Estimates from a network trained on simulations for known or invented materials (not first-principles results):

* Ca1 Pt1 Ru1 V1 [Pmmm]: ML-DFT-r2SCAN elastic stiffness C12 99 GPa
* TiV3C2N2 [P3m1]: ML-DFT-r2SCAN elastic stiffness C12 163 GPa
* C10H14Br2FN [P-1]: ML-r²SCAN+rVV10 elastic stiffness C12 7 GPa
* Ga1 In1 Mg2 Pd1 [I4mm]: ML-DFT-r2SCAN elastic stiffness C12 50 GPa
* Ag1 Ca2 Sc3 [R-3m]: ML-DFT-r2SCAN elastic stiffness C12 27 GPa
* Ca9Mg2Zn4Ga6Se24 [P-1]: ML-DFT-r2SCAN elastic stiffness C12 28 GPa
* Lu1 O3 P1 Sn1 Sr2 [P4/nmm]: ML-DFT-r2SCAN elastic stiffness C12 63 GPa
* Pd2 Zn1 Zr1 [Fm-3m]: ML-DFT-r2SCAN elastic stiffness C12 149 GPa
* Co1 F1 H1 O1 [R3m]: ML-r²SCAN+U elastic stiffness C12 60 GPa
* Ga3 Mn2 Y1 [P6/mmm]: ML-DFT-r2SCAN elastic stiffness C12 42 GPa
* Ir1 Sc1 Sn1 Zn1 [Cmc2_1]: ML-DFT-r2SCAN elastic stiffness C12 92 GPa
* Ag2 F12 Hf3 S1 [R-3m]: ML-DFT-r2SCAN elastic stiffness C12 72 GPa
* Sm2Tl [Pnma]: ML-DFT-r2SCAN elastic stiffness C12 40 GPa
* Ge8 Mo3 Si4 Zr3 [P-1]: ML-DFT-r2SCAN elastic stiffness C12 83 GPa
* Ir8 Ni3 Ti3 W3 Zn1 [P-4m2]: ML-DFT-r2SCAN elastic stiffness C12 194 GPa
* Ir1 Ni3 Ti4 [P4/mmm]: ML-DFT-r2SCAN elastic stiffness C12 137 GPa
* Ca4 Ge1 Si1 [P4/mmm]: ML-DFT-r2SCAN elastic stiffness C12 19 GPa
* Na2Ba6Cr2Ru2O17 [P63/mmc]: ML-DFT-r2SCAN elastic stiffness C12 50 GPa
* O5 Sc1 Y1 Zr1 [P-1]: ML-DFT-r2SCAN elastic stiffness C12 114 GPa
* Ga2 Pt3 Si4 [Pmmn]: ML-DFT-r2SCAN elastic stiffness C12 126 GPa
* Al3 O7 Ta1 [Cmcm]: ML-DFT-r2SCAN elastic stiffness C12 113 GPa
* Ba1 Mg1 Ru2 Si2 [P4mm]: ML-DFT-r2SCAN elastic stiffness C12 52 GPa
* Ir5 La9 Mg15 Ru10 Sr6 [P-62m]: ML-DFT-r2SCAN elastic stiffness C12 47 GPa
* Y2Co9B4C3 [R3m]: ML-DFT-r2SCAN elastic stiffness C12 141 GPa
* Br5 Cs1 Tc1 [P-1]: ML-r²SCAN+rVV10 elastic stiffness C12 9 GPa
* Hg3 Te1 Zr5 [P6_3/mcm]: ML-DFT-r2SCAN elastic stiffness C12 87 GPa
* B7 Ca3 F1 O13 [R3c]: ML-DFT-r2SCAN elastic stiffness C12 66 GPa
* Ca3 O5 Si1 [P4/nmm]: ML-DFT-r2SCAN elastic stiffness C12 63 GPa
* Cl1 Ga1 Te1 [Pnnm]: ML-r²SCAN+rVV10 elastic stiffness C12 13 GPa
* Ca1 F6 Mn1 [R-3]: ML-r²SCAN+U elastic stiffness C12 -6 GPa
* C28H16Fe2F8N2O10 [P-1]: ML-r²SCAN+rVV10 elastic stiffness C12 14 GPa
* Al1 Bi1 Mo1 O6 [P-31c]: ML-DFT-r2SCAN elastic stiffness C12 132 GPa